Machine-learned estimates follow: all values approximate what the named method would give, and none is a calculation or measurement. Some random noise has been added.

For the segregation energy (final minus initial energy as the dopant leaves the semiconductor interior for the best interface site) for one Mg atom in place of a host Ge atom at the CaGe/Ge(110) interface (remark: an idealized interface), the estimated r2SCAN value is -0.78 eV.
The binding energy for an extra H atom between lattice sites next to the H interstitial in β-Si3N4 (remark: all defects neutral), according to estimated HSE06, is about 1.9 eV.
Turning to the Sc(0001)/B-ended HfB2(0001) (aluminium diboride structure) junction incorporating O at a dose of 3.4e14 cm^-2 (remark: this method has passed no lab check, and failed one on pairs that react), the estimated r2SCAN+rVV10 work of adhesion (energy per area to part the interface into relaxed surfaces, leaving the impurity where the energy is lower) amounts to 7.6 J/m2.
The estimated r2SCAN functional places the interface segregation energy for Se occupying one Si site at the Gd3Si5/Si(110) interface (remark: an idealized interface) at -3.6 eV.
With the estimated HSE06 functional, the neutral binding energy (referenced to the two isolated neutral defects, positive if pairing is favoured) for Ag substituting for Ge paired with Ta at a site normally held by Si at nearest-neighbour distance in SiGe (F-43m) works out to 2.06 eV.
Applied to the As-on-Si substitution at the boundary between SiGe(110) and a film of Gd3Si5 (remark: an idealized interface), estimated r2SCAN gives the segregation energy (final minus initial energy as the dopant leaves the semiconductor interior for the best interface site) as -2.0 eV.
With the estimated r2SCAN functional, the segregation energy (minimum dopant energy over interface sites minus its energy within the semiconductor) for the Rh2Ge (Co2Si type)/Ge(111) interface with Al substituting for Ge (remark: an idealized interface) works out to about -0.74 eV.
The estimated HSE06 prediction for the neutral-state binding energy of a complex of Mn substituting for Ge and the La_Si substitutional defect at nearest-neighbour separation in SiGe is 1.9 eV.
The estimated r2SCAN number for the impurity-modified work of separation of WO3(010) (monoclinic tungsten trioxide structure) covered first with 6.3e14 atoms/cm² of H and then with Ni(111) (remark: not checked against measurements) is about 0.6 J/m2.
For Os(0001) on ZnO(10-10) (wurtzite structure) with O impurities at 1.2e15 cm⁻² where the two meet (remark: this method failed a lab check: a work of adhesion's change between two substrates), we find the estimated r2SCAN+rVV10 relaxed adhesion energy (work per area to split the interface, minimized over which surface keeps the impurity) to be 0.4 J/m2.
In this work, the neutral binding energy (referenced to the two isolated neutral defects, positive if pairing is favoured) for Pt substituting for Ge in the first coordination shell of the Pt_i defect in Ge (Fd-3m) at the estimated HSE06 level is 1.2 eV.
Note on a layer of Pt3Sn(111) on a substrate of V-ended VB2(0001) (aluminium diboride structure) with B at an areal density of 6.0 nm^-2 sandwiched between them (remark: not checked against measurements): relaxed work of separation with estimated r2SCAN is 4.49 J/m².
Applied to an interstitial Au atom directly beside the Ni_Ge substitutional defect in SiGe (F-43m) (remark: all defects neutral), estimated HSE06 gives the pairwise binding energy as 1.7 eV.
The estimated HSE06 trapping energy (energy released when the neutral cluster binds one more neutral interstitial) for an extra B atom between lattice sites added to a vacancy with four Ga on neighbouring lattice sites in Ge is 5.1 eV.
[estimated HSE06] The interstitial trapping energy for an interstitial Ta atom trapped by a monovacancy with one Mg substituted in its first shell in germanium (remark: all defects neutral) is 2.6 eV.
Going by estimated r2SCAN+rVV10, the work of adhesion (energy per area to part the interface into relaxed surfaces, leaving the impurity where the energy is lower) for the interface between Rh(111) and CoSi(001) (FeSi structure) containing a sheet density of 6.3e14 S atoms per cm² (remark: this method has passed no lab check, and failed one on pairs that react) should be 1.22 J/m2.
